PdBi4 (space group Im-3m) by ML-r²SCAN => estimated band gap 0.00 eV
Pb3Zr–a-HfO2 interface by ML-r²SCAN (remark: a learned potential made the glass; this method failed a lab check) => WF_eff 3.80 eV
In2AsP (001) with a TiRu overlayer by ML-r2SCAN with HSE06 band edges (remark: this method failed a lab check) => ΦBn -0.06 eV
cubic SrPd2 (100)/cubic AlP (110) contact by ML-r2SCAN+rVV10 with HSE06 band edges (remark: this method failed a lab check) => ΦBn 0.82 eV
MnV3(NO4)6 (space group P1) by ML-r2SCAN+U => hole effective mass 16.8 mₑ
a-Si0.8Tm0.2O1.9–InGaAs2 interface by ML-r2SCAN with hybrid band edges (remark: a learned potential made the glass; this method failed a lab check; 4f levels left out) => conduction band offset (insulator relative to the semiconductor) 4.21 eV
melt-quenched amorphous In0.43Te0.29Se0.28 by ML-r2SCAN+rVV10 (remark: a learned potential made the glass) => density ρ 5.64 g/cc
melt-quenched amorphous Se0.4Ge0.23As0.21Sb0.16 by ML-r2SCAN+rVV10 (remark: a learned potential made the glass) => density ρ 4.91 g/cc
monoclinic Bi2O3 (010) deposited on tetragonal SnO2 (100) by ML-r2SCAN+rVV10 (remark: this method failed a lab check) => ideal work of separation 0.75 J/m²
Mn2Al4In3Se12 (space group R-3m) by ML-r2SCAN+U+rVV10 => estimated band gap 0.16 eV
MgAl2O4 (space group Fd-3m), interstitial O, in the growth that favours it most by ML-r2SCAN with HSE06 band edges (remark: further charges may be stable) => formation energy (EF = Eg/2) 3.70 eV
amorphous Ca0.9Hf0.1O1.1 on GaN by ML-r2SCAN with hybrid band edges (remark: a learned potential made the glass; this method failed a lab check) => conduction band offset (insulator relative to the semiconductor) 1.15 eV